Estimates for ideal, clean interfaces

According to estimated r2SCAN+rVV10, the TlCl (110)/SrH2 (100) interface has a work of separation per unit area of 0.69 J/m². At the estimated r2SCAN+rVV10 level, the Ag (111)/KBiS2 (11-20) interface (remark: this method failed a lab check: work of separation) shows a work of separation per unit area of 0.72 J/m². At the estimated r2SCAN+rVV10 level, Pm-3m CuAu3(110) on Cmcm AgCuS(010) (remark: this method failed a lab check: work of separation) shows a work of separation per unit area of 1.75 J/m². At the estimated r2SCAN+rVV10 level, Os(0001) on MoN(10−11) (δ-MoN structure) (remark: this method has passed no lab check, and failed one on pairs that react) shows an interface separation energy of 4.61 J/m². At the estimated r2SCAN+rVV10 level, the Cu (111)/AgCoO2 (0001) interface (remark: this method failed a lab check: work of separation) shows a work of separation per unit area of 2.42 J/m². At the estimated r2SCAN+rVV10 level, Im-3m Ir3Ge7(100) on P4/mmm PdHg(111) shows a work of separation per unit area of 2.38 J/m². According to estimated r2SCAN+rVV10, the Co2AlSi2 (11-20)/LaZn5 (11-21) interface has a work of separation per unit area of 2.56 J/m². According to estimated r2SCAN+rVV10, the Mo5Si3 (101)/LiZn (110) interface has a work of separation per unit area of 2.6 J/m².